{"compound": "amorphous Si60N29O11 at 2.537 g/cm³", "method": "ML-r2SCAN meta-GGA", "remark": "a learned potential made the glass", "static dielectric constant": 11.7}